Within ML-r²SCAN+rVV10, Fe (110) bonded to Y2Si2O7 (110) (thortveitite type) (remark: this method failed a lab check) is found to have a reversible work per unit area to separate the interface into two free surfaces of 1.27 J/m². NbBiK2O6 (No. 2) was studied in ML-HSE, where its ε_inf equals 4.25.